## Ag2PdF6 (P21)
ML-r2SCAN shifted to the HSE06 gap results
n(0): 2.33

## La6Mg2CoRu (Fm-3m, No. 225)
ML-r2SCAN meta-GGA results
optical absorption per unit volume of a small spherical particle in water between 400 and 700 nm: 20.8 μm²/μm³

## TiZnGaAl (Pmmm, No. 47)
ML-r2SCAN meta-GGA results
reflectance at 650 nm: 49.3 %

## TaMnSb2 (I-42d, No. 122)
ML-r2SCAN meta-GGA results
total DOS at the Fermi energy: 0.442 per eV per atom

## SrCoNi (Imma, No. 74)
ML-r2SCAN meta-GGA results
largest site-resolved magnetic moment: 1.82 Bohr magnetons

## LaScAsTe (R3m, No. 160)
ML-r2SCAN+rVV10 results
DOS at the Fermi level (SOC included): 0.536 per eV per atom

## NaCa2In2FeO9 (Cm, No. 8)
ML-r2SCAN+U results
widest gap in the phonon density of states: 60 cm^-1

## Zr3TiGaSe8 (Amm2, No. 38)
ML-r2SCAN+rVV10 results
total DOS at the Fermi energy: 0.187 per eV per atom

## RaHgMoO5 (C2/m)
ML-r2SCAN meta-GGA results
density ρ: 6.69 g/cc

## RbSrBr3 (Imma, No. 74)
ML-r2SCAN+rVV10 results
density ρ: 3.50 g/cc

## LaY2Co (Cmcm, No. 63)
ML-r2SCAN meta-GGA results
minimum unscreened plasma energy over polarizations: 1.85 eV

## ScNiSn2 (Cmcm)
ML-r2SCAN meta-GGA results
E_form (SOC): -0.39 eV per atom

## Ta9VSiO27 (P2_1/c, No. 14), (112)-oriented surface, from the bulk band edges
ML-r2SCAN meta-GGA results
electron affinity χ: 6.04 eV

## SrCo2Si2 (Pm, No. 6)
ML-r2SCAN meta-GGA results
current spin polarisation P: 14 %

## InBO2 (P4_1, No. 76)
ML-r2SCAN meta-GGA results
atomisation energy per atom: 5.51 eV per atom

## NiIr3 (Pm-3m, No. 221)
ML-r2SCAN meta-GGA results
lattice vibrational free energy at 100 K: 23.6 meV/atom

## BaCeGaS4 (P21/m)
ML-r2SCAN+rVV10 results
energy offset ΔE to the next same-spin valence band: 0.116 eV

## Dy3AgCrO6 (C2/c)
ML-r2SCAN meta-GGA results
second-order elastic constant C12: 98 GPa

## CaLaAl4 (Imm2, No. 44)
ML-r2SCAN meta-GGA results
second-order elastic constant C33: 112 GPa

## NiGaO3 (P63/mmc)
ML-r2SCAN+U results
in-plane (ab) electron effective mass: 1.63 m₀

## BaZrAs2O8 (P-3m1, No. 164)
ML-r2SCAN meta-GGA results
B: 62 GPa

## Ru2P/GaSb(001) Schottky junction
ML-r2SCAN with HSE06 band edges results
remark: this method failed a lab check
hole barrier height: 0.13 eV

## P6/mmm VB2(10-11) on P4_2/mnm RuIn3(101)
ML-r2SCAN+rVV10 with HSE06 band edges results
remark: this method failed a lab check
hole barrier height: 0.36 eV

## Li3Ge3H5ClO9 (C2/c, No. 15)
ML-r2SCAN+rVV10 results
predicted change in band gap per unit volumetric strain: -2.08 eV

## BiSeI (Pnma, No. 62)
ML-r2SCAN and r2SCAN+rVV10 results
αe: 17.4 Å³ per formula unit

## Na2Ga2In (P4/mbm, No. 127)
ML-r2SCAN meta-GGA results
total DOS at the Fermi energy: 0.321 per eV per atom

## Tb6SiGe2O15 (P21/c)
ML-r2SCAN + SOC results
remark: 4f levels left out
Eg (r2SCAN+SOC): 4.70 eV

## Ba2SrCuGa2F14 (C2/c, No. 15), at 300 K
ML-r2SCAN meta-GGA results
percentage of κ_lat carried by phonon coherences: 38.2

## BaAl2S4 (Pmc2_1, No. 26)
ML-r2SCAN meta-GGA results
ω_max: 543 cm^-1

## C4H10N8NiS2 (C2/c, No. 15)
ML-r2SCAN + SOC results
valence-band linear Rashba/Dresselhaus spin-splitting coefficient: 0.0000 eV Å

## ZrGa2 (Cmcm, No. 63)
ML-r2SCAN meta-GGA results
atomisation energy per atom: 4.41 eV per atom

## Sr3AlRhO6 (R-3c, No. 167)
ML-r2SCAN meta-GGA results
electron-polaron mass m_pol: 9.9 m₀